Estimates from a network trained on simulations for known or invented materials (not calculations).

ML-r²SCAN+rVV10 predicts that Si14H24Se7O11 [P-1] has an estimated VBM–CBM gap of 3.45 eV.
ML-r²SCAN with HSE06 band edges predicts that PdTe2 on ZnSe(001) (remark: this method failed a lab check) has a φ<sub>Bn</sub> of 1.66 eV.
ML-r²SCAN+rVV10 with HSE06 band edges gives Fm-3m NaF(100) on Fm-3m CsH(100) a valence band offset of NaF with respect to CsH of -4.13 eV.
ML-r2SCAN gives Fe<sub>0.71</sub>Hf<sub>0.11</sub>Co<sub>0.1</sub>B<sub>0.08</sub> glass (remark: a learned potential made the glass) a ρ of 8.91 g/cm³.